Calculated results with some random noise added

[approximate r2SCAN] GaN in P63mc, Na(i) with charge +1, wurtzite: migration barrier (along [0 0 1]) = 2.52 eV
[approximate HSE06] crystalline InGaZnO4, with Ga and Zn ordered in rows, Hf_int with charge +4 (remark: In r2SCAN a form with the displaced host atom further from the guest, or the host further rearranged, lies up to 0.9 eV below the lowest compact form): long-range migration barrier (along [0 1 0]) = 1.75 eV
[approximate r2SCAN] Al2O3, Li in interstitial configuration carrying total charge +1, θ-phase: migration barrier (along [0 1 0]) = 0.21 eV
[approximate r2SCAN] Y2O3, 0 state of interstitially diffusing Ar, bixbyite: kinetic barrier to long-range diffusion (in all three dimensions) = 1.5 eV
[approximate HSE06] MoS2 in P63/mmc, Se_S–V_S complex carrying total charge 0, bulk 2H (remark: At the highest saddle the closed shell isn't the lowest electronic state; If the spin changes on the way, to 2 unpaired electrons, the barrier in r2SCAN could be as low as 2.49 eV; If the spin changes on the way, to 2 unpaired electrons, the barrier in HSE06 could be as low as 2.41 eV): diffusion barrier (within the (0 0 1) plane) = 2.95 eV